Surrogate-model predictions

formula	space group	case	theory	remark	result
hafnon, HfSiO4	-	Cl substituting for O next to Re on the Si site	ML-HSE06	shallow levels aren't counted	thermodynamic +4/+3 level above the valence band 1.9 eV
cuprite Cu2O	-	nearest-neighbour pair of the P_O substitutional defect and the H interstitial	ML-estimated HSE06	shallow levels aren't counted	transition level above valence band (0/-1) 1.96 eV
HfZrO4	Pc	Al_Hf substitutional defect paired with Ti substituting for Zr at nearest-neighbour distance, an ordered alloy	ML-HSE06	shallow levels aren't counted	0/-1 level relative to the VBM 1.01 eV
polar orthorhombic HfO2	-	single S atom replacing O directly beside C substituting for O	ML-predicted HSE06	shallow levels aren't counted	transition level above valence band (+2/+1) 3.03 eV